formula & space group & system & functional & remark & result \\
\hline
Ag(001) coating on γ-LiAlO2-structured LiAlO2(100) & - & - & ML-r2SCAN+rVV10 with HSE06 band edges & - & electron barrier 2.30 eV \\
Pd2Si(10-10) grown on CsPbCl3(110) & - & - & ML-r2SCAN+rVV10 & this method failed a lab check & work of separation 0.64 J/m² \\
SiSe2 & Ibam, orthorhombic & substitutional P impurity at the Si site & ML-r2SCAN+rVV10 with HSE06 band edges & further charges may be stable & transition level above valence band (0/-1) 1.67 eV \\
AuGa on N-terminated diamond(001) & - & - & ML-r2SCAN & - & interface energy 3.39 J/m² \\
Na3Sr3AlP4 & P63mc, hexagonal & P antisite on the Sr site, in the growth environment that most promotes this defect & ML-r2SCAN+rVV10 with HSE06 band edges & further charges may be stable & formation energy with Fermi level in mid gap 2.27 eV \\
As2Os3Se4 & P212121, orthorhombic & - & ML-r2SCAN & - & static dielectric constant 23.1 \\
HfZr5N3(010) surface & C2/m, monoclinic & - & ML-r2SCAN & - & surface energy 2.19 J/m² \\
Eu3ZnScO6 & F23, cubic & neutral Zn monovacancy, Zn-rich & ML-r2SCAN+U & - & formation energy 0.69 eV \\
Ga2ScSb3(116) surface & I-4m2, tetragonal & from the bulk band edges & ML-r2SCAN+rVV10 & - & ionization potential 4.69 eV \\
V3W2 & P42/mnm, tetragonal & - & ML-LDA & - & shear modulus 69 GPa \\
FeAlF5 & Immm, orthorhombic & - & ML-r2SCAN+U and HSE06 & - & static dielectric constant 6.37 \\
BaC8(10-11) surface & P6/mmm, hexagonal & - & ML-r2SCAN & - & surface energy 1.15 J/m² \\